Estimates, from a fitted model

The ML-estimated elastic constant C12 of GaSb$_{0.188}$N$_{0.752}$ has a value of 110 GPa.
Property summary for Gd$_{0.8}$Sc$_{1.2}$Se$_3$: ML-estimated band gap, 1.6 eV.
The ML-estimated coefficient of thermal conductivity associated with Mn$_3$Si$_2$S$_6$ is 2.91 W m⁻¹ K⁻¹.
The ML-estimated lattice constant a of BaSn$_{1.94}$Ag$_{0.06}$ (space group Fd$\bar{3}$m, No. 227) is on the order of 9.2 Å.
Quick answer: ZnO$_{0.75}$S$_{0.25}$ has a room-temperature ML-estimated bandgap of 2.86 eV.
Exercise 4. Use the fact that the ML-estimated a lattice parameter of Rb$_3$CrClO$_4$ (P4/nmm, No. 129) is 0.79 nm.
Parameter used for Ca$_2$As$_3$Ba$_3$ClO$_{12}$ — ML-estimated bulk modulus K: 72 GPa
In addition, the ML-estimated forbidden gap of La$_3$SbS$_5$Cl$_2$ is 2.37 eV.
For the model, K$_3$TaSeN$_2$ gets an ML-estimated enthalpy of formation of -0.97 eV atom⁻¹.
-- ML-estimated band gap of Gd$_{0.5}$Sm$_{0.5}$ScS$_3$ is 2.04 eV
Cu0.01Sb1.5As0.5Se2S sample notes — ML-estimated band gap should be 0.88 electronvolts.
Sample: NaTl$_3$Fe$_6$C$_6$O$_2$. Known ML-estimated band-gap energy: 0.78 eV.